Machine-learning estimates, not calculations

When Ga(010) deposited on rutile-type OsO2(110) is calculated with ML-predicted r2SCAN+rVV10 (remark: this method has passed no lab check, and failed one on pairs that react), the work of separation W_sep is 2.4 J/m².
When a cubic TaIr3(100)/cubic InP(100) stack is calculated with ML-predicted r2SCAN+rVV10 (remark: this method failed a lab check: work of separation), the work of separation W_sep is 3.5 J/m².
We ran ML-predicted r2SCAN+rVV10 on an orthorhombic RuSb2(010)/triclinic Ca2V2O7(101) stack and found that its work of separation W_sep is 0.6 J/m².
When a monazite-type LaVO4(001)/rhombohedral YOF(0001) stack is calculated with ML-predicted r2SCAN+rVV10, the work of separation W_sep is 0.8 J/m².
When a hexagonal MoS2(0001)/tetragonal Bi2O2Se(101) stack is calculated with ML-predicted r2SCAN+rVV10, the work of separation W_sep is 0.4 J/m².
When a cubic VN(100)/cubic Yb(100) stack is calculated with ML-predicted r2SCAN+rVV10, the work of separation W_sep is 1.7 J/m².
When a fcc Pt(100)/orthorhombic Co2Si(101) stack is calculated with ML-predicted r2SCAN+rVV10, the work of separation W_sep is 4.8 J/m².
We ran ML-predicted r2SCAN+rVV10 on P42/mnm RuO2(101) on P-3m1 Ni2In3(10-10) and found that its work of separation W_sep is 2 J/m².